# Approximate values from a learned model for real and hypothetical materials (not simulated directly)

crystal  functional  interface energy [J/m²]
Mg2La on top of germanium(001)  ML-r²SCAN  -1.14
tantalum carbide on top of N-terminated diamond(001)  ML-r²SCAN  3.53
trinickel silicide on top of H-terminated diamond(110)  ML-r²SCAN  1.14
gadolinium disilicide on top of gallium nitride (0001)  ML-r²SCAN  0.37
Ca5Sb3 on top of silicon(110), with Zn segregation  ML-r²SCAN  0.55
ScNi on top of O-terminated diamond(111)  ML-r²SCAN  -6.80
cobalt monosilicide on top of c-BN(001)  ML-r²SCAN  4.41
triiron silicide on top of indium phosphide (001)  ML-r²SCAN  1.58